A fitted model's guesses for possibly hypothetical materials.

Hf4Si2As2P [P321]
functional: ML-r2SCAN
compression modulus: 135 GPa